Machine-learning estimates, not calculations

[ML-predicted r²SCAN+rVV10] Pnma YScO3(001) on F-43m GaN(110): separation work = 2.54 J m⁻²
[ML-predicted r²SCAN+rVV10] R-3m RbDyO2(10-11) on I4/mcm KN3(112): separation work = 0.5 J m⁻²
[ML-predicted r²SCAN+rVV10] Ce (001)/TaSi2 (0001) interface (remark: this method has passed no lab check, and failed one on pairs that react): ideal work of separation (W_sep) = 3.05 J m⁻²
[ML-predicted r²SCAN+rVV10] cubic CuAu3 (100)/cubic BaS (100) junction (remark: this method failed a lab check: work of separation): separation work = 1.02 J m⁻²
[ML-predicted r²SCAN+rVV10] Fm-3m La(111) on Fd-3m PrMg2(111): separation work = 1.78 J m⁻²
[ML-predicted r²SCAN+rVV10] orthorhombic PtSi (011)/tetragonal CuGaSe2 (103) junction (remark: this method failed a lab check: work of separation): separation work = 1.31 J m⁻²
[ML-predicted r²SCAN+rVV10] hexagonal YB2 (10-10)/hexagonal NiSb (10-11) junction: separation work = 3.58 J m⁻²
[ML-predicted r²SCAN+rVV10] P6222 TaGe2(10-10) on R-3c Ni3C(01-12): separation work = 4.03 J m⁻²
[ML-predicted r²SCAN+rVV10] hexagonal TiSe (10-10)/monoclinic InNbO4 (11-1) junction (remark: this method failed a lab check: work of separation): separation work = 1.51 J m⁻²
[ML-predicted r²SCAN+rVV10] Pnnm Pd2B(010) on Fm-3m TaC(100): separation work = 2.25 J m⁻²
[ML-predicted r²SCAN+rVV10] Al(001) on KTaO3(110) (cubic perovskite structure) (remark: this method failed a lab check: a work of adhesion's change between two substrates): ideal work of separation (W_sep) = 1.12 J m⁻²
[ML-predicted r²SCAN+rVV10] orthorhombic CaAg (010)/hexagonal Ho (0001) junction: separation work = 1.54 J m⁻²
[ML-predicted r²SCAN+rVV10] cubic TiIr3 (100)/hexagonal ZnO (11-20) junction (remark: this method failed a lab check: work of separation): separation work = 3.16 J m⁻²
[ML-predicted r²SCAN+rVV10] orthorhombic YSi (001)/hexagonal Hf (10-10) junction: separation work = 3.03 J m⁻²
[ML-predicted r²SCAN+rVV10] orthorhombic ZrSi2 (010)/rhombohedral CaCN2 (01-12) junction (remark: this method failed a lab check: work of separation): separation work = 1.45 J m⁻²
[ML-predicted r²SCAN+rVV10] cubic CoSi2 (111)/cubic Ca (100) junction: separation work = 2.52 J m⁻²